{"compound": "Li7Cr7P2WSe21", "space_group": "P-1, No. 2", "method": "ML-DFT (r2SCAN)", "high-frequency dielectric constant ε_∞ (r2SCAN)": 9.4}
{"compound": "La5Si3/AlGaSb2(110) Schottky contact", "method": "ML-r2SCAN with HSE06 band edges", "remark": "this method failed a lab check", "Schottky barrier Φ_n [eV]": 0.33}
{"compound": "MoTl2F5", "space_group": "C2/c, No. 15", "system": "evaluated at temperature T = 300 K", "method": "ML-r2SCAN+U", "lattice thermal conductivity without isotope scattering [W/mK]": 0.59}
{"compound": "In(101)/BaSO4(001)", "method": "ML-r2SCAN+rVV10 with HSE06 band edges", "Schottky barrier Φ_n [eV]": 3.70}
{"compound": "NaTmMo2O8", "space_group": "P4/nnc", "system": "(100) surface", "method": "ML-DFT (r2SCAN)", "γ_surf [J/m2]": 0.47}
{"compound": "CuEr3Si3", "space_group": "C2/m, No. 12", "method": "ML-DFT (r2SCAN)", "enthalpy of formation [eV atom⁻¹]": -0.82}
{"compound": "non-crystalline Al-Ge-P-O-N (cation ratio Al:Ge:P = 80:15:5, N/(N+O) = 0.34)", "method": "ML-DFT (r2SCAN)", "remark": "a learned potential made the glass", "static k value": 9.4}
{"compound": "(010)-oriented TiFe4Ge surface", "space_group": "C2/m, No. 12", "method": "ML-RPBE", "E_ads(H) from RPBE [eV]": -0.65}
{"compound": "Bi4InS7", "space_group": "Cm", "method": "ML-DFT (r2SCAN)", "plasma energy ħω_p [eV]": 2.04}
{"compound": "VZr11O24", "space_group": "P1, No. 1", "method": "ML-r2SCAN+U, with HSE06's ε∞", "static dielectric constant ε_0": 21.2}
{"compound": "Rh2CoSr3O9", "space_group": "P-3m1, No. 164", "method": "ML-hybrid DFT (HSE06)", "estimated bandgap [eV]": 0.00}
{"compound": "non-crystalline Ga–Ge–Te–Se (23 at.% Ga, 12 at.% Ge, 52 at.% Te and 13 at.% Se)", "method": "ML-r2SCAN+rVV10", "remark": "a learned potential made the glass", "tensile modulus [GPa]": 25.2}
{"compound": "β-Al0.75In0.5Ga0.75O3/β-(Al0.625Ga0.375)2O3 heterostructure, coherently strained to (−201)-oriented β-Al0.75Ga1.25O3", "method": "an ML model of a dielectric-dependent hybrid + SOC", "remark": "this method failed a lab check", "conduction band discontinuity ΔE_c (positive if higher in β-Al1.25Ga0.75O3) [eV]": 0.97}
{"compound": "non-crystalline AlSiTaYOx (Al:Si:Ta:Y = 55:27:13:5)", "method": "ML-DFT (r2SCAN)", "remark": "a learned potential made the glass", "ΔE_f [eV atom⁻¹]": -3.06}
{"compound": "CdSr3B8S16", "space_group": "P222, No. 16", "system": "substitutional lithium impurity at the cadmium site", "method": "ML-hybrid DFT (HSE06)", "remark": "further charges may be stable", "charge-state transition level (0/-) referenced to the VBM [eV]": 0.45}
{"compound": "Sr8Pd2Ga", "space_group": "Cm", "method": "ML-DFT (r2SCAN)", "plasma energy ħω_p [eV]": 1.67}
{"compound": "AcCl3", "space_group": "P63/m, No. 176", "system": "actinium self-interstitial", "method": "ML-hybrid DFT (HSE06)", "remark": "further charges may be stable", "charge-state transition level (+/0) referenced to the VBM [eV]": 6.06}
{"compound": "Li3Ta3OS2F12", "space_group": "P4/n", "system": "interstitial Ta, in the growth that favours it most", "method": "ML-r2SCAN with HSE06 band edges", "remark": "further charges may be stable", "formation energy with the Fermi level at midgap [eV]": 3.50}
{"compound": "NiSrIO6", "space_group": "C2, No. 5", "method": "ML-DFT (r2SCAN)", "remark": "without LO-TO splitting", "highest Γ-point phonon frequency [cm-1]": 723}
{"compound": "non-crystalline ZnTiOx (Zn:Ti = 59:41)", "method": "ML-r2SCAN+rVV10", "remark": "a learned potential made the glass", "energy of formation [eV atom⁻¹]": -2.46}
{"compound": "non-crystalline CaBOx (Ca:B = 58:42)", "method": "ML-r2SCAN+rVV10", "remark": "a learned potential made the glass", "density (d) [g/cm³]": 2.81}
{"compound": "non-crystalline SiZrTiBOx (Si:Zr:Ti:B = 74:13:9:4)", "method": "ML-r2SCAN with HSE06's shift", "remark": "a learned potential made the glass; this method failed a lab check", "estimated Tauc gap [eV]": 5.06}
{"compound": "SnLa4PS2", "space_group": "P2/m, No. 10", "method": "ML-hybrid DFT (HSE06)", "estimated bandgap [eV]": 0.00}
{"compound": "TiAlN2(110) [rock salt (100)]/CaZrO3(010)", "method": "ML-r2SCAN+rVV10 with HSE06 band edges", "remark": "this method failed a lab check", "Schottky barrier Φ_n [eV]": 1.02}